## In2TeS5 (Cm), (11-3) surface
ML-r²SCAN+rVV10 results
γ_surf: 0.39 J m⁻²